Machine-learning estimates, not calculations

crystal  theory  remark  work of separation [J/m²]
P63/mmc PtSn(10-11) on Pnma Ru2Si(001)  ML-predicted r2SCAN+rVV10  -  3.1
P-3m1 PtSe2(0001) on P4/mmm PdHg(110)  ML-predicted r2SCAN+rVV10  -  0.8
Al3Sc(111)/LaInO3(010)  ML-predicted r2SCAN+rVV10  this method failed a lab check: a work of adhesion's change between two substrates  2.8
P42/mnm TaO2(100) on I-42m Cu2HgGeS4(103)  ML-predicted r2SCAN+rVV10  this method failed a lab check: work of separation  0.9
P4/nmm BaZrN2(001) on R3m GeTe(11-20)  ML-predicted r2SCAN+rVV10  -  0.6
Pm-3m FeNi3(111) on Fm-3m Ir(111)  ML-predicted r2SCAN+rVV10  -  4.9
P63/mmc Ru(0001) on I4/mmm Ba2PbO4(110)  ML-predicted r2SCAN+rVV10  this method failed a lab check: work of separation  2.5
I4/mmm Y2BiO2(001) on I-4 Zr3Te(110)  ML-predicted r2SCAN+rVV10  -  3.3
P63/mcm Hf5Ge3(0001) on R-3m PtTe(0001)  ML-predicted r2SCAN+rVV10  -  2
Pm-3m YZn(111) on R-3c AlF3(10-11)  ML-predicted r2SCAN+rVV10  this method failed a lab check: work of separation  1.5
Pnma PdGe(101) on P63/mmc SrAgP(10-10)  ML-predicted r2SCAN+rVV10  this method failed a lab check: work of separation  1.3
Pmn21 WTe2(001) on R-3m AgScO2(11-20)  ML-predicted r2SCAN+rVV10  this method failed a lab check: work of separation  0.4
Fm-3m Ir(100) on Cmc21 Bi2SiO5(100)  ML-predicted r2SCAN+rVV10  this method failed a lab check: work of separation  2.4
Fm-3m Al(100) on F-43m ZrCoBi(110)  ML-predicted r2SCAN+rVV10  this method failed a lab check: work of separation  2.2
Pm-3n Nb3Ge(100) on F-43m GaAs(100)  ML-predicted r2SCAN+rVV10  this method failed a lab check: work of separation  2.7
Fm-3m ZrN(100) on Pm-3m TmIn3(110)  ML-predicted r2SCAN+rVV10  -  1.5
Cu3Au(111)/BaO-terminated BaSnO3(001)  ML-predicted r2SCAN+rVV10  this method failed a lab check: a work of adhesion's change between two substrates  0.9
I-42d AgAlTe2(101) on P3121 BiPO4(10-10)  ML-predicted r2SCAN+rVV10  -  0.8
P21/c MoO2(100) on Fm-3m Ir(111)  ML-predicted r2SCAN+rVV10  -  2.3
Cmcm ZrSi2(001) on Im-3m Fe(110)  ML-predicted r2SCAN+rVV10  -  3.8
Fm-3m PtIn2(110) on Fm-3m Ag(111)  ML-predicted r2SCAN+rVV10  -  1.8
P-31m Ta2N(11-2-1) on Cmcm NbB(111)  ML-predicted r2SCAN+rVV10  -  4.5
Pnma Ni2Ge(001) on Fm-3m NaCl(100)  ML-predicted r2SCAN+rVV10  this method failed a lab check: work of separation  0.8
P-6m2 NbN(10-10) on P63/mmc Sr(10-11)  ML-predicted r2SCAN+rVV10  -  2.1
R-3m PdCoO2(0001) on P63mc BeO(11-20)  ML-predicted r2SCAN+rVV10  this method failed a lab check: work of separation  1.7
Pnma Ni2Si(101) on P63/mmc Li3P(10-10)  ML-predicted r2SCAN+rVV10  this method failed a lab check: work of separation  1.6
P63/mmc Zn(0001) on Pnma Sb2Se3(100)  ML-predicted r2SCAN+rVV10  this method failed a lab check: work of separation  0.4
Im-3m Li(111) on P-3m1 BaMg2Sb2(0001)  ML-predicted r2SCAN+rVV10  this method failed a lab check: work of separation  1.2
Fm-3m NbN(100) on Fm-3m Rh2P(110)  ML-predicted r2SCAN+rVV10  -  2.5
I4/mmm Mn2Au(001) on P6/mmm ZrB2(0001)  ML-predicted r2SCAN+rVV10  -  4.7
Pm-3m LuMg(100) on Pm-3m PdCu3(110)  ML-predicted r2SCAN+rVV10  -  3.8
Immm V3B4(001) on Pnma TiB(101)  ML-predicted r2SCAN+rVV10  -  4.7